Rough figures, taken from calculations and perturbed at random.

For a complex of a F dopant on an O site and a N dopant on an O site in c-In2O3, approximate DFT-HSE06 gives the binding energy (positive if they attract) (Fermi level at the conduction band's bottom) as about 0.55 eV.
[approximate r2SCAN (VASP, relaxed, k points: 4)] The shift of the electron barrier for As_Ge at the a-Ti0.50(Si,Ge)0.50/Si0.5Ge0.5 contact (plane 4, site 3, 1 Ge + 3 Si neighbours, sample 6) is -0.55 eV.
According to approximate r2SCAN+rVV10, the work of separation for Cm ScAl3N4(010) [wurtzite (11-20)] on Pm-3m KMgH3(110) equals about 1.9 J/m².
Approximate DFT-r2SCAN metastable transition level above valence band (-1/-2) for a complex of an O dopant on an As site and an As vacancy in zinc-blende GaAs (remark: O_As–v_As(-2) can rearrange into a lower defect; the host may rearrange around O_As–v_As(-2); O_As–v_As can rearrange into a lower defect): about 1.09 eV.
Property: binding energy (positive if they attract) (between neutral defects); system: a complex of an Al dopant on a Sn site and a Nb dopant on a Sn site in rutile SnO2 (No. 136); approximate DFT-HSE06 value: 2.45 eV.
For Cl on S's site next to O on S's site in 2H-MoS2 (P63/mmc), the binding energy (positive if they attract) (between neutral defects) at the approximate DFT-HSE06 level of theory is -0.22 eV.
